Machine-learning estimates, not calculations

compound  case  method  binding energy (positive if they attract) (between neutral defects) [eV]
monoclinic HfO2  complex of an interstitial Be atom and Y on the Hf sublattice at nearest-neighbour separation  ML-estimated HSE06  3.81